# Properties predicted by machine learning for materials that may not exist

| Crystal | Method | Remark | Work of separation [J/m²] |
|---|---|---|---|
| MgAs4(100) on trigonal Si3N4(10-10) | ML-r2SCAN+rVV10 | this method failed a lab check | 1.49 |
| TaC(100) on WO3(001) | ML-r2SCAN+rVV10 | this method failed a lab check | 1.23 |
| P-43m Cu3NbS4(110) on Fm-3m CoSi2(111) | ML-r2SCAN+rVV10 | this method failed a lab check | 1.10 |
| PtP2(100) on CaZn2P2(0001) | ML-r2SCAN+rVV10 | this method failed a lab check | 1.25 |
| Fm-3m AgCl(100) on Pnma Sb2Se3(100) | ML-r2SCAN+rVV10 | this method failed a lab check | 0.39 |
| Pm-3m NbIr3(111) on Amm2 BaTiO3(100) | ML-r2SCAN+rVV10 | this method failed a lab check | 2.49 |
| SrCl2(111) on CdZnTe2(100) [zincblende (110)] | ML-r2SCAN+rVV10 | this method failed a lab check | 0.23 |
| Pm-3m TbHg(110) on Fm-3m Ca(110) | ML-r2SCAN+rVV10 | this method failed a lab check | 1.48 |
| P63/mmc BN(0001) on P-421m AgYTe2(100) | ML-r2SCAN+rVV10 | this method failed a lab check | 0.19 |
| OsSb2(110) on Sr4As2O(001) | ML-r2SCAN+rVV10 | this method failed a lab check | 0.84 |
| TaRu(111) on CuBSe2(110) | ML-r2SCAN+rVV10 | this method failed a lab check | 2.65 |
| K3OI(100) on Cu3TaTe4(110) | ML-r2SCAN+rVV10 | this method failed a lab check | 1.14 |